Estimates, from a fitted model

ML-estimated compressional wave velocity [km s⁻¹]
DyAsSe = 4.34
indium tin telluride In0.46Sn0.54Te = 2.95
YSbMn = 4.39
vanadium iron sulfide VFe3S2 = 5.7
BrGd0.5Eu0.5O [P4/nmm] = 3.57
samarium gallium silver telluride Sm2Ga3Ag3Te9 = 2.95
F2 = 2.49
V1.4P0.6O5 = 5.9
LuCoSb = 4.19
Eu0.42Ni4Sb9.39Ge2.61 = 4.18
Mn0.09Co8.91S8 = 5.9
Fe-Rh-Sn compound FeRhSn3 [Cmmm, orthorhombic] = 4.38
Ca0.42Ni4Sb5.2Sn6.8 = 4.27
K3InAs2 = 3.26
Ba0.42Ni4Sb8.74Sn3.26 = 4.22
Gd5.95Sm0.05WO12 [R-3] = 5.3
sodium barium zinc arsenide NaBaZn3As3 = 3.89
P5VO10 = 4.85
Sr6NbBi2 = 3.14
indium cadmium silver selenide InCdAgSe3 = 3.51
As0.68P0.32 = 4.01
Pt1.02Mo0.87Ni0.11Sb0.7P0.3 = 4.39
copper cadmium bismuth selenide CuCdBiSe3 = 3.12
Mn2In2GeTeO10 = 5.9
SrCd(CO3)2 = 5.4
Cs2SiS3 = 2.79
tellurium monoxide = 3.34
Zr-Sc-Fe compound Zr2Sc2Fe = 4.64
Ni-Fe compound Ni0.94Fe0.06 = 5.9
Ge2CS = 4.44
Sr2LuSbO6 = 6.0
V2CS = 7.7